Crystal & Symmetry & Theory & Estimated band gap [eV] \\
\hline
BaCaTaN3 & C2/c, monoclinic & ML-HSE & 2.95 \\
KBa2Hf2TaO9 & Cmcm, orthorhombic & ML-HSE & 4.14 \\